{"formula": "SrSc2Ga2", "sg": "P4/nmm", "xc": "ML-DFT (r2SCAN)", "Im ε_inter at ħω = 1 eV": 26}
{"formula": "V4InO3", "sg": "P6_3/mmc", "xc": "ML-DFT (r2SCAN)", "Im ε_inter at ħω = 1 eV": 25}